Rough figures, taken from calculations and perturbed at random

{"compound": "4H-SiC", "system": "nearest-neighbour pair of substitutional As on the Si site and substitutional Be on the Si site", "method": "approximate HSE06", "complex binding energy with E_F at the conduction band's bottom [eV]": 0.96}
{"compound": "polar orthorhombic HfO2", "system": "Al on Hf's site next to Sc on Hf's site", "method": "approximate HSE06", "Fermi-level-dependent binding energy at the conduction band's bottom [eV]": -0.22}